tetragonal Cd2GeTe4 [I-4, tetragonal] was studied in ML-hybrid DFT (HSE06), where its electronic dielectric constant equals 8.9.
W2B on an InGaP2(110) substrate was studied in ML-r²SCAN with HSE06 band edges (remark: this method failed a lab check), where its n-type Schottky barrier equals 0.67 eV.
Within ML-r²SCAN+rVV10 with HSE06 band edges, 1L-ZrS2 supported on NiSi2(110) (remark: this method failed a lab check) is found to have an n-type Schottky barrier of 0.35 eV.
the (0001) trigonal Hf2TiS6 surface [P-3m1, trigonal] was studied in ML-RPBE, where its energy of hydrogen adsorption with the revised Perdew–Burke–Ernzerhof (RPBE) functional equals 0.76 eV.
Within ML-r²SCAN on a learned potential's paths, vacancy-mediated Cu self-diffusion in trigonal Ba2CuNiO2Se2 [P3m1, trigonal] (path: the easiest) is found to have an activation barrier for hopping of 0.79 eV.
Within ML-r²SCAN+rVV10 with HSE06 band edges, cubic SiGe(110) with a hexagonal Ti(0001) overlayer (remark: this method failed a lab check) is found to have an n-type Schottky barrier of 0.65 eV.
Vacancy-mediated Ca self-diffusion in tetragonal CaMoO4 (calcium molybdenum oxide) [I4_1/a, tetragonal] (ion charge: 2, path: the easiest) was studied in ML-r²SCAN on a learned potential's paths, where its activation barrier for hopping equals 1.96 eV.
HfO2(010) [Pbca] on top of rhombohedral Bi2Te3(0001) was studied in ML-r²SCAN+rVV10 (remark: this method failed a lab check), where its separation work equals 0.38 J/m^2.
Within ML-r²SCAN+rVV10, a-Si0.58Nb0.42O2.21 (remark: a learned potential made the glass) is found to have a modulus of elasticity in tension of 58 GPa.
Within ML-DFT (r2SCAN), amorphous ZrO2 with a crystalline Pd3Ir metal gate (remark: a learned potential made the glass) is found to have a work of adhesion W_ad for rigid separation of 1.29 J/m^2.
Within ML-r²SCAN+rVV10, orthorhombic MgBiAsTe [Pmn2_1, orthorhombic] is found to have a B_0 of 36.9 GPa.
Within ML-r²SCAN+rVV10 with HSE06 band edges, orthorhombic Ba5Sb4(201) on cubic GaSb(110) is found to have a valence band offset (film relative to the substrate) of -0.20 eV.